Machine-learning estimates, not calculations

| Formula | Space group | System | Functional | Remark | Result |
|---|---|---|---|---|---|
| monoclinic HfO2 | P21/c | Be on Hf's site next to interstitial Fe | ML-estimated HSE06 | shallow levels aren't counted | transition level above valence band (+2/+1) 1.4 eV |
| alpha-quartz silica | - | B on the Si site complexed with Lu on the Si site | surrogate HSE06 | - | binding energy (positive if they attract) (B_Si(0) + Lu_Si(+1) → B_Si–Lu_Si(+1)) 1.77 eV |
| 4H-silicon carbide | - | C on the Si site complexed with Se on the Si site | ML-predicted HSE06 | - | binding energy (positive if they attract) (Fermi level at mid-gap) 0.15 eV |
| baddeleyite (zirconia) | - | Cu on the Zr site complexed with an interstitial Be atom | surrogate HSE06 | - | binding energy (positive if they attract) (Cu_Zr(-2) + Be_i(+2) → Cu_Zr–Be_i(0)) 2.01 eV |
| wurtzite AlN | P63mc | Na on Al's site next to interstitial O | estimated HSE06 | - | binding energy (positive if they attract) (Na_Al(0) + O_i(0) → Na_Al–O_i(0)) 1.43 eV |